According to ML-r2SCAN shifted to the HSE06 gap + spin-orbit coupling, TlAlTe₂ (space group P3̄m1, trigonal) has a n_c(589 nm) of 3.9.
According to ML-r2SCAN shifted to the HSE06 gap, MgPdTeO₆ (space group P321, trigonal) has a n_c(589 nm) of 2.3.
At the ML-r2SCAN shifted to the HSE06 gap level, ZnIn₃Ga₃Cu₂GeTe₁₃ (space group I4̄2m, tetragonal) shows a n_c(589 nm) of 3.6.
According to ML-r2SCAN shifted to the HSE06 gap, Ca₁₈InBi₂N₁₅ (space group Cm, monoclinic) has a n_c(589 nm) of 2.7.
At the ML-r2SCAN shifted to the HSE06 gap level, Rb₃CaRhO₆ (space group P1̄, triclinic) shows a n_c(589 nm) of 2.3.
According to ML-r2SCAN shifted to the HSE06 gap, C₄₀H₂₄S₂ (space group P1̄, triclinic) has a n_c(589 nm) of 2.2.
At the ML-r2SCAN shifted to the HSE06 gap level, LiBi(SeO₄)₂ (space group R3̄, rhombohedral) shows a n_c(589 nm) of 1.9.
At the ML-r2SCAN shifted to the HSE06 gap level, CuInPO₄ (space group Pna2₁, orthorhombic) shows a n_c(589 nm) of 2.1.
At the ML-r2SCAN+rVV10 shifted to the HSE06 gap level, In3AsW2Se3S7 (space group P1) shows a n_c(589 nm) of 3.3.
At the ML-r2SCAN shifted to the HSE06 gap level, NaTl₂PaO₆ (space group P2₁/c, monoclinic) shows a n_c(589 nm) of 2.2.
At the ML-r2SCAN shifted to the HSE06 gap level, AgInGeS₄ (space group I4̄, tetragonal) shows a n_c(589 nm) of 2.5.
At the ML-r2SCAN shifted to the HSE06 gap level, YSc(LuO₃)₂ (space group R3̄, rhombohedral) shows a n_c(589 nm) of 1.9.
At the ML-r2SCAN shifted to the HSE06 gap level, CuAuF₆ (space group R3̄, rhombohedral) shows a n_c(589 nm) of 2.3.
At the ML-r2SCAN shifted to the HSE06 gap level, Ca₂VAs₃ (space group Cmc2₁, orthorhombic) shows a n_c(589 nm) of 3.7.
According to ML-r2SCAN+rVV10 shifted to the HSE06 gap, CaI₂ (calcium diiodide) (space group Pbcn, orthorhombic) has a n_c(589 nm) of 2.0.
At the ML-r2SCAN+U shifted to the HSE06 gap level, SrNiIrO₆ (space group P312, trigonal) shows a n_c(589 nm) of 2.8.